* CaMg3NiRhAu [P-1]: ML-DFT-r2SCAN optical reflectivity R at 650 nm 60.6 %
* BaTi2Ir2 [#139]: ML-DFT-r2SCAN optical reflectivity R at 650 nm 47.7 %
* MgPb4Ga [#65]: ML-DFT-r2SCAN optical reflectivity R at 650 nm 80.0 %
* LiPt4Zn2Ge [#123]: ML-DFT-r2SCAN optical reflectivity R at 650 nm 57.0 %
* Sr2Ga2Si3Au [#156]: ML-DFT-r2SCAN optical reflectivity R at 650 nm 43.8 %
* Mg4RuRh5 [#123]: ML-DFT-r2SCAN optical reflectivity R at 650 nm 66.6 %
* Y2Pd3CuSb4 [P-4m2]: ML-DFT-r2SCAN optical reflectivity R at 650 nm 51.3 %
* Mg2IrRu [#225]: ML-DFT-r2SCAN optical reflectivity R at 650 nm 70.3 %
* TaPd5O2 [#139]: ML-DFT-r2SCAN optical reflectivity R at 650 nm 50.5 %
* La2SnSb4 [#115]: ML-r2SCAN+rVV10 optical reflectivity R at 650 nm 44.7 %
* HfMg2Co4Ag [P2/m]: ML-DFT-r2SCAN optical reflectivity R at 650 nm 57.0 %
* SrLaIr4Pd2 [#164]: ML-DFT-r2SCAN optical reflectivity R at 650 nm 61.3 %
* Nb3Zn8In [#160]: ML-DFT-r2SCAN optical reflectivity R at 650 nm 53.7 %
* LaCu7GeO10 [#62]: ML-DFT-r2SCAN optical reflectivity R at 650 nm 19.3 %
* Mg4Sc4Ge3PdC2 [#51]: ML-DFT-r2SCAN optical reflectivity R at 650 nm 46.6 %
* YCoGa5 [#123]: ML-DFT-r2SCAN optical reflectivity R at 650 nm 52.8 %